Estimates, from a fitted model

ML-estimated forbidden gap [eV]
Dy2AlO2F5 8.13
tetragonal HoScV2O8 (space group I41/amd) 3.54
Ag2O2Pt (space group Immm) 0.44
InAg3S3 1.56
S0.9Se0.1 2.42
La6O4FN3 2.51
YPSe4 1.94
Lu2Sr0.05Mg0.95S4 3.21